Values estimated by a neural network for possibly hypothetical materials (not first-principles results):

ML-HSE gives Mn2Gd3Bi3SO13 (Cm, no. 8) a predicted band gap of 2.53 eV. ML-HSE gives ScCrO3 (P2_13, no. 198) a predicted band gap of 4.59 eV. ML-HSE gives Rb3Rh2Cl9 (P321, no. 150) a predicted band gap of 3.07 eV. ML-HSEsol gives IrP2 (Pnnm, no. 58) a predicted band gap of 0.81 eV. ML-DD-r²SCANH with spin-orbit coupling gives GeTeO (P21/c) a predicted band gap of 1.91 eV. ML-HSE gives Nb3Sb(PO4)6 (R3, no. 146) a predicted band gap of 2.78 eV. ML-HSE gives NaCd2LaTi4O12 (I4/mmm, no. 139) a predicted band gap of 3.41 eV. ML-DD-RSH-CAM with spin-orbit coupling predicts that La2OSe2 (P2_1/c, no. 14) has a predicted band gap of 3.29 eV. ML-HSE06+D3 predicts that Cd5Se3 (Pmmn, no. 59) has a predicted band gap of 0.33 eV. ML-DD-r²SCANH with spin-orbit coupling gives K2NaGd2(AsO4)3 (I4_1/acd, no. 142) a predicted band gap of 7.28 eV. ML-HSE predicts that NaSi2P3 (Cmc21) has a predicted band gap of 2.03 eV. ML-HSE gives RbMn3FeO8 (Cm) a predicted band gap of 2.71 eV. ML-HSE gives NaHgBr3 (Pnma, no. 62) a predicted band gap of 3.20 eV. ML-HSE predicts that CaBi4Pd6PtF9 (Cmmm, no. 65) has a predicted band gap of 0.00 eV. ML-DD-RSH-CAM with spin-orbit coupling gives Sr4GeS2 (I-42d, no. 122) a predicted band gap of 1.39 eV. ML-HSE predicts that Ac4S7 (P-42m, no. 111) has a predicted band gap of 0.71 eV. ML-HSE predicts that K2PaUS6 (P4/mmm) has a predicted band gap of 1.55 eV. ML-HSE gives Sr2TiO4 (P4/nmm, no. 129) a predicted band gap of 3.55 eV. ML-HSE predicts that Ga2Cr3O12 (Ia-3d) has a predicted band gap of 3.57 eV. ML-HSE gives CsAgS (P4/nmm, no. 129) a predicted band gap of 1.96 eV. ML-HSE gives MgZnTeS (R3m, no. 160) a predicted band gap of 2.41 eV. ML-HSE gives GdMg6In9AgTe3 (R-3m, no. 166) a predicted band gap of 0.00 eV. ML-HSEsol gives Cu2O3 (Pnma, no. 62) a predicted band gap of 1.36 eV. ML-HSE predicts that Sr2ScV3O11 (Immm) has a predicted band gap of 4.17 eV. ML-HSE06+D3 gives GdAl5Sm10O24 (P-1, no. 2) (remark: 4f levels left out) a predicted band gap of 5.84 eV. ML-HSE predicts that BaGd2Li2O7 (P42/mnm) has a predicted band gap of 4.28 eV. ML-HSE gives Li2TiSnO2(PO4)2 (P2_1/m, no. 11) a predicted band gap of 4.94 eV. an ML model of an optimally tuned hybrid with spin-orbit coupling predicts that Li2MgSiTe4 (I-42m, no. 121) has a predicted band gap of 2.61 eV. ML-HSE gives YNiPdSi2 (I-4m2) a predicted band gap of 0.00 eV. ML-HSE gives LiGa(AlO3)(OF)·F2O (Cc, no. 9) a predicted band gap of 4.74 eV. ML-HSE gives ThAl2VN13 (Cm, no. 8) a predicted band gap of 1.80 eV. ML-HSE gives NaScTiO4 (P-1) a predicted band gap of 5.24 eV.